Neural-network predictions (not first-principles results)

With ML-r2SCAN+rVV10, we obtain for amorphous Sn0.74Si0.11Sb0.15 alloy (remark: a learned potential made the glass) a dens. of 5.77 g/cm³. Calculations on Ag_{i} in TlAgTe (space group No. 62) with ML-r2SCAN+rVV10 with HSE06 band edges (remark: further charges may be stable) yield a (1+/0) donor level above the valence band of 1.09 eV. Calculations on the (110) surface of NaPtGa2 (space group No. 63) with ML-DFT-r2SCAN yield a vacuum work function of 3.07 eV. Calculations on ML MoS2/TiN (110) with ML-r2SCAN+rVV10 yield an unrelaxed interfacial cleavage energy of 1.31 J m⁻². With ML-r2SCAN with hybrid band edges, we obtain for a ML MoTe2 channel with an amorphous P2Si2O7 dielectric (remark: a learned potential made the glass; this method failed a lab check) a conduction-edge offset (barrier for electrons) of 2.42 eV. Calculations on Ca3Ag2In3 (space group No. 63) with ML-DFT-r2SCAN yield a predicted energy band gap of 0.00 eV. Calculations on the (331) surface of HfRuGe (space group F-43m) with ML-DFT-r2SCAN yield a surface energy of 1.56 J m⁻². Calculations on the (21-31) surface of NbAlTe (space group No. 153) with ML-DFT-r2SCAN yield a surface energy of 0.86 J m⁻². With ML-DFT-HSE06, we obtain for BaMg2BeGe3O10 (space group No. 2) an electronic contribution to the dielectric constant of 2.99. Calculations on the (110) surface of Lu12RuWO23 (space group No. 197) with ML-DFT-r2SCAN yield a VBM depth below vacuum of 3.87 eV. With ML-DFT-r2SCAN, we obtain for amorphous Cr49La37Si14 oxide (remark: a learned potential made the glass) a low-frequency dielectric constant of 15.2. With ML-DFT-r2SCAN, we obtain for HgBeS2 (space group No. 8) a G-modulus of 31.9 GPa.